Estimates, from a fitted model

Columns: ML-estimated band gap [electron volts]; ML-estimated Young's modulus [GPa]; ML-estimated bulk modulus [GPa]
Ge0.52Si0.48O2: 6.71 83 45.6
KSn2Cl5: 3.86 22.5 18.1
SrVAsO6: 2.74 115 92
Ca1.29FNSr0.71: 2.66 109 73
CdBr1.56Cl0.44: 4.78 26.8 21.8
DyZr3P3Cl6: 1.33 48.9 36.1
InP0.68Sb0.32: 0.79 74 61
SnTeS3 (space group #159): 1.52 40.4 29.4
Sr6TeS5: 3.92 78 51
Na3AlTe2.82S0.18: 2.59 22.1 19.9
Li3Al6IO10: 6.03 115 90
As4O19RbTbTc2: 2.77 62 41.2
Cs1.94Rb0.06AgBiBr6: 2.14 23.0 23.6
AgMgSBr: 2.92 40.9 42.8
Hf0.1Ti0.9O2: 3.16 235 191
HfTe0.2S1.8: 1.11 61 38.6
BiOCl0.85I0.15: 2.52 64 49.9
Ag2TiSe3: 0.65 43.0 50
K2PdI6: 1.11 13.4 14.4
RbAg2AsS3: 2.28 26.0 23.3
LiSi2N2.94O0.06: 6.38 289 173
Na3Cu0.2I0.8S: 2.74 32.1 23.4
Ca0.07Cd0.93Te: 1.64 33.7 40.4
Na5Fe3AgGe6Se31: 1.51 28.2 24.9
Cs3TbI6: 3.85 13.1 10.4
SrSn(AsO4)2 (space group #12): 4.06 91 59
PAsO3: 4.53 31.9 17.4
I2H6C2O13 (space group #14): 3.97 27.2 19.5
SbFe0.75Bi0.25Se: 0.25 100 69
Ba2Sb2Se3O2: 1.74 48.8 35.5
FeScCuS3: 1.14 89 75
Rb2LiBiCl6: 3.33 25.7 20.0